# Output of a DFT surrogate for known or invented materials (not simulated directly)

* Y₂MgCu₂ [Immm]: ML-DFT (r2SCAN) interband part of Im ε(ω) at a photon energy of 2 eV 11
* Ca₂Hf₃Mg₂Al₄Pt [P3̄m1]: ML-DFT (r2SCAN) Im(ε) at 633 nm 21